Machine-learning estimates, not calculations

- HfO2 in P21/c, S migration by the interstitial mechanism, monoclinic, charge 0: surrogate r2SCAN migration energy 1.78 eV
- In2O3 in Ia-3, N migration by the interstitial mechanism, bixbyite, charge -1: ML-predicted r2SCAN migration energy 1.73 eV
- w-AlN, complex of La occupying one Al site and the N vacancy at nearest-neighbour separation: surrogate HSE06 (remark: shallow levels aren't counted) ε(+1/0) − E_V 3.89 eV
- α-Al2O3, Ca_Al-Li_Al pair: estimated HSE06 binding energy of the 0 complex 1.48 eV
- 4H-SiC in P63mc, Sc at a Si site paired with an O atom at an interstitial site: estimated HSE06 pair binding energy for a Fermi level at mid-gap 0.73 eV
- beta-Ga2O3, Ge_Ga-Zn_Ga pair: estimated HSE06 fixed-charge binding energy for Ge_Ga(+1) + Zn_Ga(0) → Ge_Ga–Zn_Ga(+1) 0.15 eV
- MgO in Fm-3m, 1NN complex of B occupying one Mg site with the N interstitial: ML-estimated HSE06 fixed-charge binding energy (q = +1) 1.77 eV
- wurtzite GaN, 1NN complex of the Ni_i defect with Zn on the Ga sublattice: ML-predicted HSE06 (remark: shallow levels aren't counted) 0/-1 level relative to the VBM 2.48 eV
- monoclinic ZrO2 in P21/c, one In atom in place of a host Zr atom paired with a single La atom replacing Zr at nearest-neighbour distance: ML-predicted HSE06 energy lowering upon pairing, In_Zr(-1) + La_Zr(-1) → In_Zr–La_Zr(-2) -0.03 eV
- GeO2 in P42/mnm, +2 state of the interstitial S atom, rutile: surrogate r2SCAN migration barrier 1.48 eV
- C in Fd-3m, Ga substituting for C and an extra Ni atom between lattice sites on neighbouring sites: surrogate HSE06 (remark: shallow levels aren't counted) thermodynamic charge transition level (0/-1) from the valence band 3.58 eV
- wurtzite BeO, complex of tellurium in place of one oxygen atom and interstitial nickel: ML-estimated HSE06 (remark: shallow levels aren't counted) energy of the +4/+3 transition above the valence band top 0.41 eV
- α-quartz SiO2, complex of a C atom occupying a Si site and Na replacing a Si atom: ML-estimated HSE06 energy released by the reaction C_Si(0) + Na_Si(+1) → C_Si–Na_Si(+1) 1.79 eV
- bulk 2H-MoS2, Na_Mo-V_S complex: ML-estimated HSE06 binding energy of the -2 complex 1.27 eV
- c-silicon, substitutional S complexed with vanadium at an interstitial site: ML-predicted HSE06 (remark: shallow levels aren't counted) (+1/+2) level relative to the valence band maximum 0.04 eV
- SiGe in F-43m, diffusing Fe interstitials, q = +3, ordered zinc-blende: ML-HSE06 rate-limiting migration barrier 0.98 eV
- rutile SnO2, Y on Sn's site next to interstitial Cl: surrogate HSE06 binding energy of the +2 complex 1.04 eV
- HfZrO4 in Pc, Y in place of one Hf atom next to Zn substituting for Zr, an ordered alloy: surrogate HSE06 (remark: shallow levels aren't counted) thermodynamic charge transition level (+1/0) from the valence band 0.57 eV
- TiO2 in P42/mnm, F on interstitial sites with charge +1, rutile: ML-predicted HSE06 long-range migration barrier 2.01 eV
- β-Si3N4 in P63/m, Na_Si-Si_N pair: ML-HSE06 energy lowering upon pairing, Na_Si(-2) + Si_N(+1) → Na_Si–Si_N(-1) 3.87 eV
- wurtzite ZnO, Co_i-Zn_i pair: surrogate HSE06 binding energy (positive if they attract) (Co_i(+2) + Zn_i(+2) → Co_i–Zn_i(+4)) -1.47 eV
- zinc-blende InP, P at a site normally held by In paired with the Mn interstitial at nearest-neighbour distance: ML-predicted HSE06 (remark: shallow levels aren't counted) position of the +1/0 level above the VBM 1.14 eV
- CuAu-I ordered InGaAs2, B on In's site next to interstitial Cu, an ordered alloy: estimated HSE06 binding energy evaluated at the conduction band's bottom 0.13 eV
- tetragonal SrTiO3, W_i with charge +2: ML-predicted r2SCAN migration enthalpy 2.01 eV
- diamond-cubic Ge in Fd-3m, extra Cl atom between lattice sites next to Bi at a site normally held by Ge: ML-predicted HSE06 binding energy associated with Bi_Ge(+1) + Cl_i(0) + e⁻ → Bi_Ge–Cl_i(0) 0.41 eV